Estimates, from a fitted model

Columns: ML-estimated static dielectric constant; ML-estimated highest zone-centre phonon frequency [cm⁻¹]; ML-estimated coefficient of thermal conductivity [W m⁻¹ K⁻¹]; ML-estimated band gap [electronvolts]; ML-estimated Debye characteristic temperature [K]
Ir3Co2O8: 12 710 12.1 1.03 379
Mg1.8Fe0.22Si0.7Ge0.3O4: 7.8 980 3.74 4.48 675
Dy2Mo3O12: 10 960 2.58 3.49 319
BiLaO3: 36 590 1.42 2.70 264
Nb2CaBa4B2S13: 15 890 0.68 2.02 252
Ta3CsBaH3N3O6 [#12]: 34 2000 1.67 2.95 294
La2.4Nd0.6WCl3O6: 18 790 1.38 3.75 318
Ba2Dy0.25Tb0.75NbCe0.018O6.04: 41 810 2.20 3.73 421
BrSe2O: 7.2 730 1.46 2.23 146
Ba3ZnV2O9: 18 860 1.90 3.17 355
GdSr4B3O10: 11 1300 1.53 5.82 408
CdCl: 13 230 1.27 3.54 160
Co0.4Cu1.6GeO4: 10 790 4.18 2.28 426
Mn2Ca3P4O16: 9 1200 2.56 5.14 499
CoClO2: 5.7 850 4.38 3.44 316
K2HBO3: 6.7 2500 1.35 5.69 327
Ba1.92Ce0.0368Sm0.0032Nd0.04MgGe2O7: 9 870 2.01 5.19 374
Ca0.02Ba0.98SrAl4O8: 12 950 2.43 6.44 475
ScLuSF4: 11 580 2.43 4.31 340
Ba2Ni0.95Zn0.05WO6: 17 830 3.47 3.26 400
TiK2O3: 10 790 2.32 4.21 368
Ga2NbCsO6: 15 900 1.82 3.99 388
Ba2Tb0.92Er0.08NbCe0.018O6.036: 41 810 2.37 3.73 422